Machine-learning estimates, not calculations

At the ML-predicted HSE level, the arsenic-iodine pair (AsN–IN) in wurtzite aluminum nitride [P6₃mc] (remark: shallow levels aren't counted) shows a transition level ε(+3/+2) measured from the VBM of 0.62 eV.
According to ML-predicted HSE, the silver-selenium pair (AgC–SeC) in 4H-silicon carbide [P6₃mc] (remark: shallow levels aren't counted) has a transition level ε(+1/0) measured from the VBM of 1.55 eV.
At the ML-estimated HSE level, the carbon-hydrogen pair (Cᵢ–Hᵢ) in alpha-quartz silica (remark: shallow levels aren't counted) shows a transition level ε(+3/+1) measured from the VBM of 1.09 eV.
According to ML-predicted HSE, the iron-oxygen pair (Fe_Hf–Oᵢ) in monoclinic hafnium oxide [P2₁/c] (remark: shallow levels aren't counted) has a transition level ε(-3/-4) measured from the VBM of 3.82 eV.
At the ML-estimated HSE level, the carbon-chlorine pair (CZn–ClO) in wurtzite zinc oxide (remark: shallow levels aren't counted) shows a transition level ε(+3/+1) measured from the VBM of 1.48 eV.
According to estimated HSE, B on N's site next to interstitial Cl in h-BN [P63/mmc] (remark: shallow levels aren't counted) has a transition level ε(0/-1) measured from the VBM of 3.65 eV.
At the ML-HSE level, Al on O's site next to interstitial O in alpha-Al2O3 [R-3c] (remark: shallow levels aren't counted) shows a transition level ε(+4/+3) measured from the VBM of 1.69 eV.
According to estimated HSE, the chlorine-nitrogen pair (Cl_S–Nᵢ) in cubic zinc sulfide (remark: shallow levels aren't counted) has a transition level ε(+2/+1) measured from the VBM of 0.27 eV.
At the ML-predicted HSE level, the silicon-zinc pair (SiN–ZnGa) in wurtzite gallium nitride (remark: shallow levels aren't counted) shows a transition level ε(-1/-2) measured from the VBM of 2.43 eV.
At the surrogate HSE level, the calcium-rhenium pair (CaBe–ReBe) in alpha-beryllium oxide (remark: shallow levels aren't counted) shows a transition level ε(-2/-3) measured from the VBM of 8.83 eV.
According to ML-estimated HSE, the phosphorus-zinc pair (PGa–ZnGa) in beta-gallium oxide (remark: shallow levels aren't counted) has a transition level ε(+2/+1) measured from the VBM of 0.39 eV.
According to surrogate HSE, the boron-calcium pair (BMg–CaMg) in rock-salt magnesium oxide (remark: shallow levels aren't counted) has a transition level ε(+1/0) measured from the VBM of 5.78 eV.
According to surrogate HSE, Ge on Zr's site next to Se on O's site in monoclinic ZrO2 [P21/c] (remark: shallow levels aren't counted) has a transition level ε(0/-2) measured from the VBM of 4.01 eV.
According to ML-estimated HSE, the iron-sodium pair (FeIn–NaIn) in bixbyite indium oxide (remark: shallow levels aren't counted) has a transition level ε(0/-1) measured from the VBM of 0.83 eV.
According to ML-HSE, an antimony-vacancy complex (SbC–VC) in cubic diamond (carbon) (remark: shallow levels aren't counted) has a transition level ε(0/-1) measured from the VBM of 2.26 eV.
At the ML-predicted HSE level, the aluminum-oxygen pair (AlGa–OAs) in zinc-blende gallium arsenide (remark: shallow levels aren't counted) shows a transition level ε(+1/-1) measured from the VBM of 0.89 eV.
At the surrogate HSE level, the vacancy-sodium pair (V_Si–Naᵢ) in zircon (ZrSiO₄) (remark: shallow levels aren't counted) shows a transition level ε(0/-3) measured from the VBM of 2.43 eV.
At the ML-predicted HSE level, the sodium-tungsten pair (NaIn–WIn) in IGZO [P2/m] (ordered alloy structure) (remark: shallow levels aren't counted) shows a transition level ε(+1/0) measured from the VBM of 2.73 eV.
According to ML-predicted HSE, the sodium-vacancy pair (NaGe–VO) in alpha-quartz germanium dioxide (remark: shallow levels aren't counted) has a transition level ε(-2/-3) measured from the VBM of 4.71 eV.
According to ML-estimated HSE, the beryllium-calcium pair (BeSi–CaSi) in beta-silicon nitride (remark: shallow levels aren't counted) has a transition level ε(-1/-2) measured from the VBM of 1.88 eV.
According to ML-HSE, the gold-zinc pair (AuSi–ZnSi) in diamond cubic silicon [Fd3̄m] (remark: shallow levels aren't counted) has a transition level ε(0/-1) measured from the VBM of 0.38 eV.
At the ML-HSE level, the silver-manganese pair (Ag_Si–Mnᵢ) in zircon-type hafnium silicate (remark: shallow levels aren't counted) shows a transition level ε(+3/+2) measured from the VBM of 0.85 eV.
According to ML-HSE, the chlorine-indium pair (ClO–InSn) in rutile tin dioxide [P4₂/mnm] (remark: shallow levels aren't counted) has a transition level ε(+1/0) measured from the VBM of 0.56 eV.
According to surrogate HSE, the lanthanum-nitrogen pair (La_Ga–Nᵢ) in zinc-blende gallium phosphide (remark: shallow levels aren't counted) has a transition level ε(0/-1) measured from the VBM of 1.02 eV.
At the ML-predicted HSE level, the hafnium-tungsten pair (HfLa–WLa) in A-type lanthanum oxide (remark: shallow levels aren't counted) shows a transition level ε(-3/-4) measured from the VBM of 5.07 eV.
At the surrogate HSE level, the beryllium-fluorine pair (Be_Al–Fᵢ) in B3 aluminum arsenide (remark: shallow levels aren't counted) shows a transition level ε(0/-2) measured from the VBM of 1.17 eV.
According to estimated HSE, the cadmium-tungsten pair (CdAl–WAl) in rhombohedral lanthanum aluminate (remark: shallow levels aren't counted) has a transition level ε(+2/+1) measured from the VBM of 3.03 eV.
At the surrogate HSE level, Fe on Hf's site next to Ta on Zr's site in HfZrO4 [Pc] (an ordered alloy) (remark: shallow levels aren't counted) shows a transition level ε(-1/-2) measured from the VBM of 4.99 eV.